A fitted model's guesses (not first-principles results).

With ML-r2SCAN with HSE06's shift, we obtain for amorphous Sb₀.₃₃Ge₀.₂₆Cl₀.₂₁Se₀.₂ (remark: a learned potential made the glass; this method failed a lab check) a predicted E_g (Tauc) of 0.63 eV.
With ML-r2SCAN with HSE06's shift, we obtain for amorphous Sb49Se41Ti10 (remark: a learned potential made the glass; this method failed a lab check) a predicted E_g (Tauc) of 0.81 eV.
With ML-r2SCAN with HSE06's shift, we obtain for amorphous Al₀.₅₇P₀.₁₇B₀.₁₄Si₀.₁₂Ox (remark: a learned potential made the glass; this method failed a lab check) a predicted E_g (Tauc) of 6.64 eV.
Calculations on amorphous Ta₀.₈₃Hf₀.₁₁Si₀.₀₆Ox with ML-r2SCAN with HSE06's shift (remark: a learned potential made the glass; this method failed a lab check) yield a predicted E_g (Tauc) of 4.74 eV.
With ML-r2SCAN with HSE06's shift, we obtain for amorphous Zr61Hf21Sc18 oxide (remark: a learned potential made the glass; this method failed a lab check) a predicted E_g (Tauc) of 5.16 eV.
Calculations on amorphous Ge₀.₅₁S₀.₃Sb₀.₁₉ with ML-r2SCAN with HSE06's shift (remark: a learned potential made the glass; this method failed a lab check) yield a predicted E_g (Tauc) of 0.42 eV.
Calculations on amorphous Ca₀.₈₃Na₀.₁P₀.₀₇Ox with ML-r2SCAN with HSE06's shift (remark: a learned potential made the glass; this method failed a lab check) yield a predicted E_g (Tauc) of 4.35 eV.
With ML-r2SCAN with HSE06's shift, we obtain for amorphous Al65Sc35 oxide (remark: a learned potential made the glass; this method failed a lab check) a predicted E_g (Tauc) of 5.82 eV.
With ML-r2SCAN with HSE06's shift, we obtain for amorphous Al50Sb36P14 oxide (remark: a learned potential made the glass; this method failed a lab check) a predicted E_g (Tauc) of 3.96 eV.
Calculations on amorphous Al₀.₅Si₀.₂₈P₀.₂₂Ox with ML-r2SCAN with HSE06's shift (remark: a learned potential made the glass; this method failed a lab check) yield a predicted E_g (Tauc) of 6.72 eV.
With ML-r2SCAN with HSE06's shift, we obtain for amorphous silicon zirconium magnesium oxynitride (Si₀.₄₅Zr₀.₄Mg₀.₁₅O₀.₈₈₇N₀.₆₄₂) (remark: a learned potential made the glass; this method failed a lab check) a predicted E_g (Tauc) of 3.73 eV.
Calculations on amorphous Hf₀.₇Nb₀.₁₇Al₀.₁₃Ox with ML-r2SCAN with HSE06's shift (remark: a learned potential made the glass; this method failed a lab check) yield a predicted E_g (Tauc) of 4.41 eV.
With ML-r2SCAN with HSE06's shift, we obtain for amorphous Ge30Sb24Se46 (remark: a learned potential made the glass; this method failed a lab check) a predicted E_g (Tauc) of 0.73 eV.
Calculations on amorphous aluminum lanthanum oxide (La/(Al+La) = 0.09) with ML-r2SCAN with HSE06's shift (remark: a learned potential made the glass; this method failed a lab check) yield a predicted E_g (Tauc) of 6.28 eV.
Calculations on amorphous Zr₀.₅₂Mg₀.₂₉B₀.₁₉Ox with ML-r2SCAN with HSE06's shift (remark: a learned potential made the glass; this method failed a lab check) yield a predicted E_g (Tauc) of 5.33 eV.
Calculations on amorphous Se₀.₆₅Zn₀.₂₂S₀.₁₃ with ML-r2SCAN with HSE06's shift (remark: a learned potential made the glass; this method failed a lab check) yield a predicted E_g (Tauc) of 1.49 eV.